Compound  Space group  Case  Method  Remark  Acceptor level (0/1-) above E$_{v}$ [eV]
Ga$_{6}$Pt$_{4}$Te$_{3}$V$_{2}$  P1, #1  point defect v$_{\mathrm{Pt}}$  ML-r2SCAN+rVV10 with HSE06 band edges  further charges may be stable  0.4
RuSe2  R3m  interstitial Se  ML-r2SCAN+rVV10 with HSE06 band edges  further charges may be stable  1.0
BeN$_{4}$NiSi$_{2}$  I$\bar{4}$, #82  point defect Pm$_{\mathrm{Ni}}$  ML-r2SCAN with HSE06 band edges  further charges may be stable; 4f levels left out  2.9
Hf$_{3}$N$_{2}$O$_{3}$  Cm, #8  point defect Cr$_{\mathrm{Hf}}$  ML-HSE06 hybrid DFT  further charges may be stable  1.1
Ag$_{2}$BeS$_{4}$Sn  I$\bar{4}$, #82  point defect Se$_{\mathrm{S}}$  ML-DD-RSH-CAM  further charges may be stable  2.6
O$_{3}$SSr  P2$_{1}$/m, #11  point defect Fe$_{\mathrm{Sr}}$  ML-HSE06 hybrid DFT  further charges may be stable  4.4
BaN$_{10}$Si$_{7}$  Pc, #7  point defect B$_{\mathrm{Si}}$  ML-HSE06 hybrid DFT  further charges may be stable  1.0
AlO$_{4}$P  P3$_{1}$21, #152  point defect Mg$_{\mathrm{Al}}$  ML-DD-RSH-CAM  further charges may be stable  3.4
C$_{2}$GeTi  I$\bar{4}$2d, #122  point defect Ge$_{\mathrm{i}}$  ML-HSE06 hybrid DFT  further charges may be stable  2.1
beta-B$_{4}$CaO$_{7}$  -  point defect V$_{\mathrm{O}}$  ML-r2SCAN with HSE06 band edges  further charges may be stable  6.1
CuLa$_{3}$Se$_{7}$Sn  P6$_{3}$, #173  point defect Co$_{\mathrm{Sn}}$  ML-r2SCAN+rVV10 with HSE06 band edges  further charges may be stable  0.4
KSi3As2P  Pbam  Sr on K's site  ML-HSE06 hybrid DFT  further charges may be stable  1.9